Output of a DFT surrogate for materials that may not exist (not first-principles results).

## Ba2PbO4(110) (I4/mmm)/SnO2(101) (P4_2/mnm) heterojunction
ML-r2SCAN+rVV10 with HSE06 band edges results
valence band step from SnO2 to Ba2PbO4: 0.7 eV

## La2TiO5(100) (Pnma)/Al2TiO5(011) (Cmcm) heterojunction
ML-r2SCAN+rVV10 with HSE06 band edges results
valence band step from Al2TiO5 to La2TiO5: 0.2 eV

## LaSeF(0001) (P6_3/mmc)/CdTe(110) (F-43m) heterojunction
ML-r2SCAN+rVV10 with HSE06 band edges results
valence band step from CdTe to LaSeF: -0.5 eV

## NaRhO2(0001) (R-3m)/Y2Ti2O7(110) (Fd-3m) heterojunction
ML-r2SCAN+rVV10 with HSE06 band edges results
valence band step from Y2Ti2O7 to NaRhO2: 2.4 eV

## LiBr(100) (Fm-3m)/MgB7(001) (Imma) heterojunction
ML-r2SCAN+rVV10 with HSE06 band edges results
valence band step from MgB7 to LiBr: -2.4 eV

## SrZrO3(100) (Pm-3m)/MgV2O6(001) (C2/m) heterojunction
ML-r2SCAN+rVV10 with HSE06 band edges results
valence band step from MgV2O6 to SrZrO3: 0.8 eV

## ZrSiO4(110) (I4_1/amd)/KF(100) (Fm-3m) heterojunction
ML-r2SCAN+rVV10 with HSE06 band edges results
valence band step from KF to ZrSiO4: 1.3 eV

## FeAs2(010) (Pnnm)/Cu2HgGeS4(001) (I-42m) heterojunction
ML-r2SCAN+rVV10 with HSE06 band edges results
valence band step from Cu2HgGeS4 to FeAs2: -0.3 eV

## P2/c InTaO4(11-1) on Pnma PCuS2(001)
ML-r2SCAN+rVV10 with HSE06 band edges results
valence band step from PCuS2 to InTaO4: -2.4 eV

## LiAlSi(110) (F-43m)/Bi2Te3(0001) (R-3m) heterojunction
ML-r2SCAN+rVV10 with HSE06 band edges results
valence band step from Bi2Te3 to LiAlSi: 1.0 eV

## Fm-3m CaO(100) on I-42d CuBS2(101)
ML-r2SCAN+rVV10 with HSE06 band edges results
valence band step from CuBS2 to CaO: -1.3 eV

## CaTiO3(001) (Pnma)/LiNbO2(0001) (P6_3/mmc) heterojunction
ML-r2SCAN+rVV10 with HSE06 band edges results
valence band step from LiNbO2 to CaTiO3: -3.8 eV

## Pa-3 MgSe2(100) on R-3m RbSmSe2(0001)
ML-r2SCAN+rVV10 with HSE06 band edges results
remark: 4f levels left out
valence band step from RbSmSe2 to MgSe2: -2.0 eV

## SrTiO3(110) (Pm-3m)/MoTe2(0001) (P6_3/mmc) heterojunction
ML-r2SCAN+rVV10 with HSE06 band edges results
valence band step from MoTe2 to SrTiO3: -2.0 eV

## YN(100) (Fm-3m)/SiS2(010) (Ibam) heterojunction
ML-r2SCAN+rVV10 with HSE06 band edges results
valence band step from SiS2 to YN: 3.0 eV

## PbTe(110) (Fm-3m)/BaMoO4(001) (I4_1/a) heterojunction
ML-r2SCAN+rVV10 with HSE06 band edges results
valence band step from BaMoO4 to PbTe: 3.7 eV

## Pb3O4(100) (Pbam)/MnF2(100) (P4_2/mnm) heterojunction, lattice match 2
ML-r2SCAN+rVV10 with HSE06 band edges results
valence band step from MnF2 to Pb3O4: 0.3 eV

## P-4m2 CdZnTe2(112) [zincblende (110)] on R-3m Bi2Te3(0001)
ML-r2SCAN+rVV10 with HSE06 band edges results
valence band step from Bi2Te3 to CdZnTe2: 0.2 eV

## Fm-3m Cs2PbCl6(110) on F-43m InP(110)
ML-r2SCAN+rVV10 with HSE06 band edges results
valence band step from InP to Cs2PbCl6: -1.9 eV

## NaHoS2(10-14) (R-3m)/SiS2(010) (Ibam) heterojunction
ML-r2SCAN+rVV10 with HSE06 band edges results
remark: 4f levels left out
valence band step from SiS2 to NaHoS2: 1.5 eV

## BaTiO3(010) (Amm2)/NbFeSb(110) (F-43m) heterojunction
ML-r2SCAN+rVV10 with HSE06 band edges results
valence band step from NbFeSb to BaTiO3: -3.1 eV

## P-3m1 Ge2Sb2Te5(0001) on R-3m Sb2Te2Se(0001)
ML-r2SCAN+rVV10 with HSE06 band edges results
valence band step from Sb2Te2Se to Ge2Sb2Te5: 0.1 eV

## PbTe(100) (Fm-3m)/Ag2SO4(111) (Fddd) heterojunction
ML-r2SCAN+rVV10 with HSE06 band edges results
valence band step from Ag2SO4 to PbTe: 1.4 eV

## Fd-3m Mg2GeO4(110) on R3m BaTiO3(11-20)
ML-r2SCAN+rVV10 with HSE06 band edges results
valence band step from BaTiO3 to Mg2GeO4: -0.5 eV